Sr₄V₂WO₁₂ (space group R3m) by ML-DFT-r2SCAN => average LO phonon energy 55.1 meV
CaSrTeS (space group R3m) by ML-r²SCAN+rVV10 and r²SCAN => average LO phonon energy 30.9 meV
WN₂ (tungsten dinitride) (space group P6̄m2) by ML-DFT-r2SCAN => average LO phonon energy 82.7 meV
La2SrTiO6 (space group P21/c) by ML-DFT-r2SCAN => average LO phonon energy 65.1 meV
CaAlF5 (space group P212121) by ML-DFT-r2SCAN => average LO phonon energy 58.5 meV
C₈H₇BrN₄ (space group Pca2₁) by ML-r²SCAN+rVV10 and r²SCAN => average LO phonon energy 30.3 meV
Zn8Te7S (space group F-43m) by ML-DFT-r2SCAN => average LO phonon energy 27.8 meV
Sr₂LaTaO₆ (space group P2₁/c) by ML-DFT-r2SCAN => average LO phonon energy 65.4 meV
Na₂MgS₂ (space group Ibam) by ML-DFT-r2SCAN => average LO phonon energy 31.6 meV
Rb₂AgTe₂ (space group Immm) by ML-r²SCAN+rVV10 and r²SCAN => average LO phonon energy 12.3 meV
Mg₂In₂O₅ (space group P6₃/mmc) by ML-DFT-r2SCAN => average LO phonon energy 65.6 meV
CaZnGaCoF7 (space group F222) by ML-DFT-r2SCAN => average LO phonon energy 45.9 meV
Rb₃InSe₃ (space group C2/m) by ML-r²SCAN+rVV10 and r²SCAN => average LO phonon energy 16.1 meV
LiTbTe₂ (space group R3̄m) by ML-DFT-r2SCAN => average LO phonon energy 25.4 meV
Sr₄Se₃S (space group R3̄m) by ML-r²SCAN+rVV10 and r²SCAN => average LO phonon energy 28.0 meV
Po₃Zn₃(TeO₆)(PO₄)₂ (space group P321) by ML-DFT-r2SCAN => average LO phonon energy 43.8 meV